Formula; Space group; System; Theory; Remark; Result
In3Y2LaO9; No. 185; calculated at 300 K; ML-DFT (r2SCAN); -; lattice thermal conductivity κ_pure of isotopically pure material 9 W m-1 K-1
amorphous Ge6In94; -; -; ML-r2SCAN+rVV10; a learned potential made the glass; volumetric mass density 6.5 g/cc
In3TlMn6Hf3La3; No. 139; -; ML-DFT (r2SCAN); -; ħω_p 1.9 eV
TiPbTeO6; No. 149; -; ML-DFT (r2SCAN); -; electronic contribution to the dielectric constant from r2SCAN 4.7
amorphous P52La48 oxynitride with 20% N; -; -; ML-r2SCAN with HSE06's shift; "a learned potential made the glass; this method failed a lab check"; estimated Tauc gap 5.0 eV
monolayer WSSe (Se side down) on Os(0001); -; -; ML-r2SCAN+rVV10 with HSE06 band edges; this method failed a lab check; n-type Schottky barrier 1.0 eV
AlF3(01−12) covered by K(110); -; -; ML-r2SCAN+rVV10 with HSE06 band edges; -; n-type Schottky barrier 1.5 eV
(10-10)-oriented BeCu7Zr4 surface; No. 187; -; ML-DFT (r2SCAN); -; WF 3.8 eV
Zr3Ca2BaAs3P3; No. 166; -; ML-DFT (r2SCAN); -; ħω_p 2.1 eV
BL Ag2IF(H2O); -; -; ML-r2SCAN+rVV10; this method failed a lab check; work of separation 0.57 J m⁻²
Zr3Ta on amorphous HfO2; -; -; ML-DFT (r2SCAN); a learned potential made the glass; work of separation with slabs frozen at the interface geometry 3.7 J m⁻²
RhGa/CdSe(10-10) stack; -; -; ML-DFT (r2SCAN); -; areal energy density of the interface 1.0 J m⁻²